Learned estimates of DFT results for known or invented materials (not calculations):

Calculations on SrIBr [#156] with ML-r²SCAN+rVV10 yield a hole effective mass of 1.47 m0.
Calculations on AlAuSeO<sub>6</sub> [#2] with ML-HSE06 with spin-orbit coupling where it matters, averaged at 300 K, over all directions yield a HSE06 mean hole effective mass m<sub>h</sub>* of 2.66 m0.
Calculations on GaNbO<sub>4</sub> [#150] with ML-DFT (r2SCAN) yield a hole effective mass of 4.4 m0.
With ML-DFT (r2SCAN), we obtain for Na<sub>2</sub>BiInSe<sub>4</sub> [#13] a hole effective mass of 0.72 m0.
With ML-r²SCAN+rVV10, we obtain for YBiAl<sub>2</sub>S<sub>6</sub> [#31] a hole effective mass of 1.99 m0.
Calculations on Mn<sub>3</sub>Cr(AsO<sub>4</sub>)<sub>4</sub> [#6] with ML-r²SCAN+U yield a hole effective mass of 3.4 m0.
With ML-DFT (r2SCAN), we obtain for K<sub>3</sub>Sm(PO<sub>4</sub>)<sub>2</sub> [#11] a hole effective mass of 11.0 m0.
Calculations on C<sub>4</sub>H<sub>10</sub>Cl<sub>4</sub>InO<sub>2</sub> [#9] with ML-r²SCAN+rVV10 yield a hole effective mass of 14.1 m0.
With ML-r²SCAN+U+rVV10, we obtain for Tl<sub>2</sub>LiVCl<sub>6</sub> [#12] a hole effective mass of 5.9 m0.
With ML-r²SCAN+rVV10, we obtain for Si<sub>18</sub>H<sub>38</sub>S<sub>4</sub>O<sub>8</sub> [#2] a hole effective mass of 5.3 m0.
With ML-r²SCAN+rVV10, we obtain for SrCdGeS<sub>4</sub> [#40] a hole effective mass of 1.21 m0.
With ML-HSE06 with spin-orbit coupling where it matters, averaged at 300 K, over all directions, we obtain for Bi<sub>2</sub>Te<sub>2</sub>S [#166] a HSE06 mean hole effective mass m<sub>h</sub>* of 0.242 m0.
With ML-DFT (r2SCAN), we obtain for SmTl<sub>3</sub>Cr<sub>2</sub>InS<sub>8</sub> [#2] a hole effective mass of 1.53 m0.
Calculations on Rb<sub>2</sub>TlInBr<sub>6</sub> [#225] with ML-r²SCAN+rVV10 yield a hole effective mass of 0.59 m0.
With ML-DFT (r2SCAN), we obtain for LiAgNp<sub>2</sub>O<sub>2</sub>Te<sub>2</sub> [#115] a hole effective mass of 5.2 m0.
With ML-r²SCAN+rVV10, we obtain for O<sub>16</sub>P<sub>8</sub>Br<sub>2</sub>N<sub>2</sub> [#9] a hole effective mass of 11.5 m0.
Calculations on Sr5(PO4)3F [P-1] with ML-DFT (r2SCAN) yield a hole effective mass of 15.6 m0.
Calculations on C<sub>26</sub>H<sub>32</sub>Cl<sub>4</sub>Ag<sub>4</sub>O<sub>2</sub>Hf [#2] with ML-r²SCAN+rVV10 yield a hole effective mass of 7.2 m0.
With ML-DFT (r2SCAN), we obtain for RePb<sub>2</sub>I<sub>2</sub>ClO<sub>8</sub> [#1] a hole effective mass of 3.5 m0.
Calculations on Tm<sub>2</sub>GeTe<sub>4</sub> [#12] with ML-r²SCAN+rVV10 yield a hole effective mass of 0.47 m0.
With ML-DFT (r2SCAN), we obtain for RbWSbO<sub>6</sub> [#46] a hole effective mass of 3.18 m0.
Calculations on CsNa<sub>2</sub>BSeS<sub>2</sub> [#59] with ML-r²SCAN+rVV10 yield a hole effective mass of 1.34 m0.
With ML-DFT (r2SCAN), we obtain for Cu<sub>3</sub>Zn<sub>2</sub>O<sub>5</sub> [#2] a hole effective mass of 2.32 m0.
Calculations on K<sub>8</sub>As<sub>2</sub>Te [#166] with ML-r²SCAN+rVV10 yield a hole effective mass of 5.9 m0.